Formula; Functional; Remark; Interface separation energy [J m-2]
film of AlF3(10-14) on ScAlN2(110) [wurtzite (10-10)], coincidence cell 2; ML-r2SCAN+rVV10; this method failed a lab check; 1.79
film of La2Si2O7(001) on SiGe(110); ML-r2SCAN+rVV10; this method failed a lab check; 1.22
film of Fe2B(001) on Rb2Te(111), coincidence cell 2; ML-r2SCAN+rVV10; this method failed a lab check; 0.61
film of As2Se3(010) on Xe(110); ML-r2SCAN+rVV10; this method failed a lab check; 0.13
film of TiSe2(0001) on Ni2Si(100); ML-r2SCAN+rVV10; this method failed a lab check; 1.39
film of cubic GeTe(110) on Dy2O3(110); ML-r2SCAN+rVV10; this method failed a lab check; 0.84
Fm-3m TaC(100) on C2/m GaTe(20-1); ML-r2SCAN+rVV10; this method failed a lab check; 0.50
film of hexagonal NbN(10-10) on TmOI(001); ML-r2SCAN+rVV10; this method failed a lab check; 0.27
film of SrPd5(10-10) on MgAg(110); ML-r2SCAN+rVV10; this method failed a lab check; 3.07
film of rhombohedral LaAlO3(01-12) on Ti6Ge5(010); ML-r2SCAN+rVV10; this method failed a lab check; 1.96
film of Cu(111) on TiSi2(010) (Fddd), coincidence cell 4; ML-r2SCAN+rVV10; this method failed a lab check; 3.07
Fm-3m CaTe(100) on I222 Ag2BaSnSe4(001); ML-r2SCAN+rVV10; this method failed a lab check; 0.43